{"compound": "amorphous Hf22In13Te65", "method": "ML-r2SCAN with HSE06's shift", "remark": "a learned potential made the glass; this method failed a lab check", "predicted optical gap E_opt from Tauc extrapolation [eV]": 1.17}
{"compound": "NbTiTaOx glass (Nb:Ti:Ta = 55:40:5)", "method": "ML-r2SCAN with HSE06's shift", "remark": "a learned potential made the glass; this method failed a lab check", "predicted optical gap E_opt from Tauc extrapolation [eV]": 4.10}